Output of a DFT surrogate for known or invented materials (not simulated directly)

According to ML-r²SCAN+rVV10, PbTeSe3 in P2_1/c, monoclinic has a shear modulus of 11.1 GPa.

At the ML-r2SCAN level, Zr20RuBi11 in P222_1, orthorhombic shows a shear modulus of 50 GPa.